Calculated results with some random noise added

Compound  Symmetry  System  Theory  Result
β-Ga₂O₃  -  Ge atom occupying a Ga lattice site adjacent to a Zn atom occupying a Ga lattice site  approximate hybrid DFT (HSE06)  pairing energy for (Ge_Ga–Zn_Ga)¹⁺ formed from Ge_Ga¹⁺ + Zn_Ga⁰ (positive = bound) -0.09 eV
zircon-type ZrSiO₄  -  interstitial N diffusion, q = -3  approximate DFT (r2SCAN)  Em (3D) 1.45 eV
baddeleyite-type HfO₂  -  Al atom occupying a Hf lattice site adjacent to a N atom occupying an O lattice site  approximate hybrid DFT (HSE06)  pairing energy for (Al_Hf–N_O)³⁺ formed from Al_Hf¹⁻ + N_O⁴⁺ (positive = bound) 3.32 eV
rutile SnO₂  P4₂/mnm, tetragonal  Ga atom occupying a Sn lattice site adjacent to a Ta atom occupying a Sn lattice site  approximate hybrid DFT (HSE06)  pairing energy for Fermi level in the middle of the gap (positive = bound) 0.07 eV